Machine-learning estimates, not calculations

{"formula": "SrO(100) covered by YIr₂(110)", "xc": "ML-r²SCAN+rVV10", "remark": "this method failed a lab check: work of separation", "work of separation [J/m2]": 1.6}
{"formula": "TeO₂(101) covered by Hf₂Si(001)", "xc": "ML-r²SCAN+rVV10", "remark": "this method failed a lab check: work of separation", "work of separation [J/m2]": 5.1}
{"formula": "CaTiO₃(001) covered by Cu₃TaSe₄(110)", "xc": "ML-r²SCAN+rVV10", "work of separation [J/m2]": 0.8}
{"formula": "Pt₃Ge(112) covered by HfB₂(0001)", "xc": "ML-r²SCAN+rVV10", "work of separation [J/m2]": 5.3}
{"formula": "R-3m KLaTe2(01-12) on Pnma BaCu2Se2(001)", "xc": "ML-r²SCAN+rVV10", "work of separation [J/m2]": 0.8}
{"formula": "IrO₂(100) covered by Os(101̄0)", "xc": "ML-r²SCAN+rVV10", "work of separation [J/m2]": 3.5}
{"formula": "MgPSe₃(0001) covered by MgAu(110)", "xc": "ML-r²SCAN+rVV10", "remark": "this method failed a lab check: work of separation", "work of separation [J/m2]": 0.5}
{"formula": "Cs₂HgO₂(001) covered by TbAs(100)", "xc": "ML-r²SCAN+rVV10", "remark": "this method failed a lab check: work of separation", "work of separation [J/m2]": 0.4}
{"formula": "VSi-ended V₃Si(001) (A15 structure) covered by Mg(0001)", "xc": "ML-r²SCAN+rVV10", "remark": "this method has passed no lab check, and failed one on pairs that react", "work of separation [J/m2]": 2.2}
{"formula": "Cs₂P₃(100) covered by Au(111)", "xc": "ML-r²SCAN+rVV10", "remark": "this method failed a lab check: work of separation", "work of separation [J/m2]": 0.8}
{"formula": "MgI₂(0001) covered by IrSi(011)", "xc": "ML-r²SCAN+rVV10", "remark": "this method failed a lab check: work of separation", "work of separation [J/m2]": 0.3}
{"formula": "In(110) covered by Ti₂AlN(101̄0)", "xc": "ML-r²SCAN+rVV10", "work of separation [J/m2]": 1.6}
{"formula": "BiSe₂(101̄) covered by PtSn(101̄1)", "xc": "ML-r²SCAN+rVV10", "remark": "this method failed a lab check: work of separation", "work of separation [J/m2]": 1.4}
{"formula": "R-3m LiPb(01-12) on P-1 HfZrO4(101) [baddeleyite (-101)]", "xc": "ML-r²SCAN+rVV10", "remark": "this method failed a lab check: work of separation", "work of separation [J/m2]": 1.3}
{"formula": "I4/mcm CoSn2(110) on R-3m NaN3(11-20)", "xc": "ML-r²SCAN+rVV10", "remark": "this method failed a lab check: work of separation", "work of separation [J/m2]": 0.4}
{"formula": "Pm-3m TiRe(111) on Fm-3m Yb(100)", "xc": "ML-r²SCAN+rVV10", "work of separation [J/m2]": 3}
{"formula": "TiRu(110) covered by Ta₂N(101̄0)", "xc": "ML-r²SCAN+rVV10", "work of separation [J/m2]": 4.3}
{"formula": "monoclinic MoO₂(010) covered by Pd₅B₂(100)", "xc": "ML-r²SCAN+rVV10", "work of separation [J/m2]": 1.4}
{"formula": "Co₂B(110) covered by CuAl₂(110)", "xc": "ML-r²SCAN+rVV10", "work of separation [J/m2]": 4.2}
{"formula": "NiAl(110) on SiO2(100) (rutile structure)", "xc": "ML-r²SCAN+rVV10", "remark": "this method failed a lab check: a work of adhesion's change between two substrates", "work of separation [J/m2]": 0.3}
{"formula": "Ba₃In₂O₆(001) covered by SrMg(111)", "xc": "ML-r²SCAN+rVV10", "remark": "this method failed a lab check: work of separation", "work of separation [J/m2]": 1.4}
{"formula": "NaYS₂(0001) covered by Sr₂PdO₃(001)", "xc": "ML-r²SCAN+rVV10", "work of separation [J/m2]": 0.8}
{"formula": "GaAs(110) covered by SrRuO₃(010)", "xc": "ML-r²SCAN+rVV10", "remark": "this method failed a lab check: work of separation", "work of separation [J/m2]": 1.1}
{"formula": "YSe(100) covered by CoGe(001)", "xc": "ML-r²SCAN+rVV10", "work of separation [J/m2]": 2.5}
{"formula": "SrMoO₄(112) (scheelite structure) covered by Au(001)", "xc": "ML-r²SCAN+rVV10", "remark": "this method failed a lab check: a work of adhesion's change between two substrates", "work of separation [J/m2]": 0.6}
{"formula": "Fm-3m YH2(111) on Pnnm Pd2B(010)", "xc": "ML-r²SCAN+rVV10", "work of separation [J/m2]": 2.3}
{"formula": "Pd₃Sn(111) covered by Rh(111)", "xc": "ML-r²SCAN+rVV10", "work of separation [J/m2]": 3.6}
{"formula": "tetragonal GeO₂(110) covered by rhombohedral BaTiO₃(112̄0)", "xc": "ML-r²SCAN+rVV10", "work of separation [J/m2]": 0.9}
{"formula": "Cmcm TiSi2(021) on Fm-3m CaO(100)", "xc": "ML-r²SCAN+rVV10", "remark": "this method failed a lab check: work of separation", "work of separation [J/m2]": 1}
{"formula": "GeS(100) covered by CdSiAs₂(110)", "xc": "ML-r²SCAN+rVV10", "work of separation [J/m2]": 0.3}
{"formula": "cubic CsPbBr₃(110) covered by ScNi₂(110)", "xc": "ML-r²SCAN+rVV10", "remark": "this method failed a lab check: work of separation", "work of separation [J/m2]": 1.3}
{"formula": "ZnAl₂S₄(110) covered by K₂PdCl₆(110)", "xc": "ML-r²SCAN+rVV10", "work of separation [J/m2]": 0.3}